Neural-network predictions for known or invented materials (not simulated directly).

When cubic YAg(111)/cubic Cs2PbCl6(111) is calculated with ML-r2SCAN+rVV10 (remark: this method failed a lab check), the work of separation is 3.4 J/m2.